Machine-learning estimates, not calculations

Formula, Space group, System, Method, Result
zinc-blende indium phosphide, -, B substitutional on In neighboring a Mg substitutional on In, surrogate HSE06, "association energy (EF = Ev + Eg/2, energy cost of separating the pair) 0.02 eV"
alpha-alumina, "R-3c, #167", Sn substitutional on Al neighboring a Zn substitutional on Al, ML-estimated HSE06, "association energy ((Sn_Al–Zn_Al)⁰ formed from Sn_Al⁺ + Zn_Al⁻, energy cost of separating the pair) 0.63 eV"
C, Fd-3m, "K migration by the vacancy mechanism, diamond-cubic, on C's site, paired with a vacancy of C, charge -1", ML-predicted r2SCAN, migration barrier 8.63 eV
baddeleyite-type hafnium oxide, -, As substitutional on Hf neighboring a Ba substitutional on Hf, ML-predicted HSE06, "association energy ((As_Hf–Ba_Hf)⁵⁻ formed from As_Hf³⁻ + Ba_Hf²⁻, energy cost of separating the pair) -0.71 eV"